Approximate values from a learned model for known or invented materials

Within ML-r²SCAN+rVV10 and r²SCAN, triclinic MgV2O2F8 (P-1) is found to have a band center of the strongest IR absorption of 789 cm^-1.
Within ML-r²SCAN, Ba2PrSbO6 (R-3) is found to have a band center of the strongest IR absorption of 550 cm^-1.
orthorhombic Ca3BCNI2 (Pnma) was studied in ML-r²SCAN, where its band center of the strongest IR absorption equals 1487 cm^-1.
tetragonal SrBePF (P4/nmm) was studied in ML-r²SCAN, where its band center of the strongest IR absorption equals 389 cm^-1.
Within ML-r²SCAN, monoclinic Mg2TeO5 (C2/c) is found to have a band center of the strongest IR absorption of 520 cm^-1.
V2S3O8 (C2/c) was studied in ML-r²SCAN, where its band center of the strongest IR absorption equals 854 cm^-1.
orthorhombic AuAlO3 (Cmmm) was studied in ML-r²SCAN, where its band center of the strongest IR absorption equals 562 cm^-1.
Within ML-r²SCAN+U and HSE06, orthorhombic MgCa2O3 (Immm) is found to have a band center of the strongest IR absorption of 286 cm^-1.
Within ML-r²SCAN+rVV10 and r²SCAN, K2NaGaAs2 (Ibam) is found to have a band center of the strongest IR absorption of 181 cm^-1.
Within ML-r²SCAN+rVV10 and r²SCAN, Cs3SiS3 (C2/m) is found to have a band center of the strongest IR absorption of 508 cm^-1.
trigonal WSi35C36 (P3m1) was studied in ML-r²SCAN, where its band center of the strongest IR absorption equals 780 cm^-1.
monoclinic CaAs2F12 (C2) was studied in ML-r²SCAN+rVV10 and r²SCAN, where its band center of the strongest IR absorption equals 631 cm^-1.
rhombohedral MnSe3O8 (R-3m) was studied in ML-r²SCAN and HSE06, where its band center of the strongest IR absorption equals 633 cm^-1.
InTl3P4 (P-43m) was studied in ML-r²SCAN, where its band center of the strongest IR absorption equals 270 cm^-1.
monoclinic SrW2O6 (C2/m) was studied in ML-r²SCAN+U and HSE06, where its band center of the strongest IR absorption equals 480 cm^-1.
Within ML-r²SCAN, Bi2ScAlS6 (P-1) is found to have a band center of the strongest IR absorption of 248 cm^-1.
Within ML-r²SCAN+U and HSE06, triclinic Ba7FeSi4O16 (P-1) is found to have a band center of the strongest IR absorption of 941 cm^-1.
Within ML-r²SCAN, rhombohedral SrSnS2 (R-3m) is found to have a band center of the strongest IR absorption of 104 cm^-1.
monoclinic SrZnSiO5 (C2/c) was studied in ML-r²SCAN and HSE06, where its band center of the strongest IR absorption equals 884 cm^-1.
Within ML-r²SCAN, rhombohedral Ca3Y4O9 (R32) is found to have a band center of the strongest IR absorption of 291 cm^-1.
orthorhombic AgGaSeS (I2_12_12_1) was studied in ML-r²SCAN+rVV10 and r²SCAN, where its band center of the strongest IR absorption equals 319 cm^-1.
Within ML-r²SCAN, NiRuSbO6 (Cmmm) is found to have a band center of the strongest IR absorption of 523 cm^-1.
monoclinic Ca2HfTi4O12 (P2_1/m) was studied in ML-r²SCAN, where its band center of the strongest IR absorption equals 291 cm^-1.
monoclinic Sr3AgAsO6 (C2) was studied in ML-r²SCAN, where its band center of the strongest IR absorption equals 393 cm^-1.